Surrogate-model predictions

With ML-estimated r²SCAN+rVV10, we obtain for Ru(0001) covered by SrGa4(103) a work of separation of 2.95 J/m².
With ML-estimated r²SCAN+rVV10, we obtain for PbI2(0001) [4H polytype] covered by TlBiTe2(0001) a work of separation of 0.23 J/m².
Calculations on Pn-3m Cu2O(110) on P63cm GdInO3(10-10) with ML-estimated r²SCAN+rVV10 yield a work of separation of 1.63 J/m².
Calculations on P63/mmc Dy(10-11) on P4/mmm PdHg(110) with ML-estimated r²SCAN+rVV10 yield a work of separation of 2.68 J/m².
With ML-estimated r²SCAN+rVV10, we obtain for ZnCr2O4(100) covered by Fe(110) (remark: this method failed a lab check: work of separation) a work of separation of 2.52 J/m².
With ML-estimated r²SCAN+rVV10, we obtain for HfSe3(001) covered by PdCu3(111) (remark: this method failed a lab check: work of separation) a work of separation of 1.31 J/m².
With ML-estimated r²SCAN+rVV10, we obtain for ZrS3(001) covered by Au(100) (remark: this method failed a lab check: work of separation) a work of separation of 0.57 J/m².
With ML-estimated r²SCAN+rVV10, we obtain for Pm(0001) covered by Ag3Sn(001) a work of separation of 2.4 J/m².
Calculations on RuSb2(010) covered by Nb3Si2(111) with ML-estimated r²SCAN+rVV10 (remark: this method failed a lab check: work of separation) yield a work of separation of 2.71 J/m².
Calculations on Cmcm Pd3S(111) on P42/mnm IrO2(101) with ML-estimated r²SCAN+rVV10 yield a work of separation of 2.13 J/m².
Calculations on P-62m Pt2Ge(10-10) on Pm-3m CsCl(110) with ML-estimated r²SCAN+rVV10 (remark: this method failed a lab check: work of separation) yield a work of separation of 0.51 J/m².
Calculations on FeRh(100) covered by Ti2GaC(0001) with ML-estimated r²SCAN+rVV10 yield a work of separation of 4.27 J/m².
Calculations on CdCl2(0001) covered by TaGe2(0001) with ML-estimated r²SCAN+rVV10 (remark: this method failed a lab check: work of separation) yield a work of separation of 0.51 J/m².
With ML-estimated r²SCAN+rVV10, we obtain for CoPt(100) covered by Tc(10-11) a work of separation of 5.24 J/m².
With ML-estimated r²SCAN+rVV10, we obtain for P63/mmc Ti2GaC(10-10) on I-4 BAsO4(100) (remark: this method failed a lab check: work of separation) a work of separation of 1.57 J/m².
With ML-estimated r²SCAN+rVV10, we obtain for NiB(111) covered by ZrRu(111) a work of separation of 4.29 J/m².